Provenance: each value below was estimated by a machine-learned model emulating the named method, and none was calculated or measured. Some random noise has been added.

The ML-predicted r²SCAN data give the segregation energy (final minus initial energy as the dopant leaves the semiconductor interior for the best interface site) for zinc occupying one Ge site at the junction of Y and Ge(111) (remark: an idealized interface) as about -0.7 eV.
The ML-predicted r2SCAN+rVV10 data give the relaxed interfacial work of separation for Ag(111) in contact with baddeleyite-type HfO2(001) across an interface containing chlorine at a dose of 8.2e14 cm^-2 (remark: this method failed a lab check: a work of adhesion's change between two substrates) as about 0.4 J/m2.
Using ML-predicted HSE06, we find that the binding energy Eb for neutral defects (positive = bound) for an aluminum–iron defect pair (Al_Cu–Feᵢ) in cuprite (Cu₂O) is 2.1 eV.
Applied to the oxygen interstitial at the plane of contact between Y and SiGe(001) (remark: an idealized interface), ML-predicted r²SCAN gives the segregation energy (minimum dopant energy over interface sites minus its energy within the semiconductor) as about -3.42 eV.
Within the ML-predicted HSE06 approximation, the capture energy (drop in energy on adding one neutral interstitial to the neutral cluster) for the complex formed when the Co_i defect joins a vacancy whose nearest neighbours include two Se in diamond-cubic Ge (Fd-3m) takes the value 2.36 eV.
The interfacial work of separation for the Os(0001)/ε-TaN-type TaN(10-11) stack with chlorine at a coverage of 0.41 ML between the layers (remark: not checked against measurements), according to ML-predicted r²SCAN, is 0.10 J/m2.
For the Cr(110)/Ta-ended tungsten carbide-type TaN(0001) interface after the addition of fluorine at an areal density of 8.7 nm^-2 (remark: this method has passed no lab check, and failed one on pairs that react), the work of separation (relaxed separated slabs minus the joined interface, per unit area, with the impurity on its preferred side) expected from ML-predicted r2SCAN+rVV10 is 1.37 J/m2.
System: the Mn_i defect where Ni2In3 meets Si(001) (remark: an idealized interface); functional: ML-predicted r²SCAN; minimum segregation energy (interface minus semiconductor interior, at the most favourable site): -1.7 eV.
Note on a single chromium interstitial at the interface between NiSb (NiAs type) and Ge(001) (remark: an idealized interface): interfacial segregation energy (energy at the preferred interface site, taking the semiconductor interior as zero) with ML-predicted r²SCAN is -2.4 eV.
Result for vanadium on Ge's site next to interstitial B in zinc-blende SiGe (F-43m, an ordered alloy), ML-predicted HSE06 level, pair binding energy for neutral defects (positive means attraction): 1.8 eV.
Our ML-predicted r2SCAN+rVV10 estimate of the film-substrate work of separation (including relaxation, with the impurity remaining on the surface where it is more stable) for IrO2(101) coated with Cu3Au(111), with 8.2 atoms/nm² of magnesium at the boundary (remark: this method has passed no lab check, and failed one on pairs that react) is about 1.43 J/m2.
Our ML-predicted r²SCAN estimate of the interfacial segregation energy for an interstitial lithium atom at the boundary between SiGe(001) and a film of CoSi2 (remark: an idealized interface) is -0.8 eV.
If ML-predicted HSE06 is used for interstitial nickel held at a vacancy with one Be on neighbouring lattice sites in diamond cubic elemental silicon (Fd-3m) (remark: all defects neutral), the resulting binding energy of the added interstitial is 3.2 eV.
Note that the ML-predicted r²SCAN bulk-to-interface transfer energy (dopant energy at the best interface site minus that in the semiconductor) for sulfur at an interstitial site at the boundary between SiGe(110) and a film of NiGa (CsCl type) (remark: an idealized interface) is -2.1 eV.
